Properties predicted by machine learning for real and hypothetical materials (not first-principles results).

ML-r2SCAN+U run on Ba3FeO9Sb2 (P63/mmc, #194) finished: vibrational Helmholtz energy A_vib at 1000 K = -281 meV/atom
ML-DFT (r2SCAN) run on orthorhombic copper zinc silicon sulfide finished: vibrational Helmholtz energy A_vib at 1000 K = -323 meV/atom
ML-DFT (r2SCAN) run on K2Si5Sn2O15 (Aem2) finished: vibrational Helmholtz energy A_vib at 1000 K = -176 meV/atom
ML-r2SCAN+rVV10 run on CaBr2 (P-3m1) finished: vibrational Helmholtz energy A_vib at 1000 K = -480 meV/atom
ML-DFT (r2SCAN) run on TiMn6Po5Bi3Te11 (P3m1) finished: vibrational Helmholtz energy A_vib at 1000 K = -543 meV/atom
ML-r2SCAN+U run on BiO7P2 (P21, #4) finished: vibrational Helmholtz energy A_vib at 1000 K = -187 meV/atom
ML-DFT (r2SCAN) run on BaO6TeZr (P1, #1) finished: vibrational Helmholtz energy A_vib at 1000 K = -239 meV/atom
ML-r2SCAN+U run on Ca2Mo4O11Sn (P21/c, #14) finished: vibrational Helmholtz energy A_vib at 1000 K = -209 meV/atom
ML-DFT (r2SCAN) run on Ba9LuO19Sn3Ta (P21/c, #14) finished: vibrational Helmholtz energy A_vib at 1000 K = -311 meV/atom
ML-r2SCAN+U run on MnSeO4 (Pnma) finished: vibrational Helmholtz energy A_vib at 1000 K = -228 meV/atom
ML-r2SCAN+U run on Br6F3FeTiV (P-1, #2) finished: vibrational Helmholtz energy A_vib at 1000 K = -418 meV/atom
ML-DFT (r2SCAN) run on Ni4Si4Zr3 (I-42m, #121) finished: vibrational Helmholtz energy A_vib at 1000 K = -298 meV/atom